Estimated by a model fitted to DFT

With surrogate HSE06, we obtain for Co at an interstitial site with a single O atom replacing Y as its nearest neighbour in bixbyite Y2O3 (remark: shallow levels aren't counted) a charge transition level (+2/+1) below the conduction band minimum of 3.61 eV.
With ML-estimated HSE06, we obtain for P replacing an O atom beside an Ag atom occupying a Hf site in monoclinic HfO2 (remark: shallow levels aren't counted) a distance of the 0/-2 level below the conduction band of 2.38 eV.